Estimated by a model fitted to DFT

## I4/mcm CsN3(110) on P63/mmc GaS(0001)
estimated r2SCAN+rVV10 results
work of separation: 0.02 J/m2

## R3m NiS(02-21) on P-3m1 Co2AlSi2(01-11)
estimated r2SCAN+rVV10 results
work of separation: 2.25 J/m2

## TbAs (100) [Fm-3m] on VB (010) [Cmcm]
estimated r2SCAN+rVV10 results
work of separation: 2.99 J/m2

## TiN (100) [Fm-3m] on Ta2C (10-10) [P-3m1]
estimated r2SCAN+rVV10 results
work of separation: 3.47 J/m2

## Pm-3m PrB6(111) on P-6m2 WC(10-10)
estimated r2SCAN+rVV10 results
work of separation: 2.94 J/m2

## P63/mmc Mg(10-10) on Pm-3m YbIn(110)
estimated r2SCAN+rVV10 results
work of separation: 1.59 J/m2

## HoTe (100) [Fm-3m] on Ti2O3 (0001) [R-3c]
estimated r2SCAN+rVV10 results
work of separation: 1.6 J/m2

## MgPd (110) [Pm-3m] on NbIr3 (100) [Pm-3m]
estimated r2SCAN+rVV10 results
work of separation: 3.61 J/m2

## RbAgO (110) [I4/mmm] on Bi2O2Se (112) [I4/mmm]
estimated r2SCAN+rVV10 results
work of separation: 0.56 J/m2

## PdGa (110) [P213] on FeCo (110) [Pm-3m]
estimated r2SCAN+rVV10 results
work of separation: 3.56 J/m2

## P4/mmm FeNi(001) on Fm-3m Pb(111)
estimated r2SCAN+rVV10 results
work of separation: 2.3 J/m2

## Fd-3m YPt2(110) on Fd-3m HfW2(110)
estimated r2SCAN+rVV10 results
work of separation: 5.06 J/m2

## CuPd(110) on Nb-ended NbB2(0001) (aluminium diboride structure)
estimated r2SCAN+rVV10 results
remark: this method has passed no lab check, and failed one on pairs that react
work of separation: 4.76 J/m2

## R32 Ni3S2(10-11) on I-42d ZnSiAs2(100)
estimated r2SCAN+rVV10 results
remark: this method failed a lab check: work of separation
work of separation: 0.78 J/m2

## Rh (111)/VB (101)
estimated r2SCAN+rVV10 results
remark: this method has passed no lab check, and failed one on pairs that react
work of separation: 4.78 J/m2

## Fm-3m Pt(110) on P-6m2 LiPd(10-10)
estimated r2SCAN+rVV10 results
work of separation: 3.92 J/m2

## FeRh (100) [Pm-3m] on Ir2Si (010) [Pnma]
estimated r2SCAN+rVV10 results
work of separation: 4.52 J/m2

## AgCoO2 (0001) [P63/mmc] on CaZn2P2 (10-11) [P-3m1]
estimated r2SCAN+rVV10 results
work of separation: 1.62 J/m2

## Pt (111) [Fm-3m] on Mo2C (111) [Pbcn]
estimated r2SCAN+rVV10 results
work of separation: 4.57 J/m2

## P21/c Ca3WO6(010) on P21/c LaTaO4(001)
estimated r2SCAN+rVV10 results
work of separation: 1.91 J/m2

## Ir (111)/LaAlO3 (10−14)
estimated r2SCAN+rVV10 results
remark: this method failed a lab check: a work of adhesion's change between two substrates
work of separation: 1.45 J/m2

## RbLuS2 (0001) [R-3m] on InSe (0001) [R3m]
estimated r2SCAN+rVV10 results
work of separation: 0.23 J/m2

## YPt2 (110) [Fd-3m] on YAlO3 (001) [Pnma]
estimated r2SCAN+rVV10 results
remark: this method failed a lab check: work of separation
work of separation: 2.1 J/m2

## CuAu (101)/SrMoO3 (110)
estimated r2SCAN+rVV10 results
remark: this method has passed no lab check, and failed one on pairs that react
work of separation: 1.25 J/m2

## NbAs (101) [I41md] on VN (100) [Fm-3m]
estimated r2SCAN+rVV10 results
work of separation: 1.65 J/m2

## V2C (010) [Pbcn] on Li2ZrF6 (10-10) [P-31m]
estimated r2SCAN+rVV10 results
remark: this method failed a lab check: work of separation
work of separation: 1.34 J/m2

## Pm-3m AuZn(100) on Pnma Co2Si(100)
estimated r2SCAN+rVV10 results
work of separation: 3.68 J/m2

## Nb (110) [Im-3m] on Hf5Ge3 (10-10) [P63/mcm]
estimated r2SCAN+rVV10 results
work of separation: 4.43 J/m2

## TaN (10-11) [P-62m] on TiS3 (101) [P21/m]
estimated r2SCAN+rVV10 results
remark: this method failed a lab check: work of separation
work of separation: 1.14 J/m2

## P63/mmc Cd(0001) on P6322 BaAl2O4(10-10)
estimated r2SCAN+rVV10 results
remark: this method failed a lab check: work of separation
work of separation: 0.74 J/m2

## SrHCl (001) [P4/nmm] on BiOF (001) [P4/nmm]
estimated r2SCAN+rVV10 results
work of separation: 0.38 J/m2

## Pa-3 PdAs2(100) on F-43m ZnTe(100)
estimated r2SCAN+rVV10 results
remark: this method failed a lab check: work of separation
work of separation: 0.72 J/m2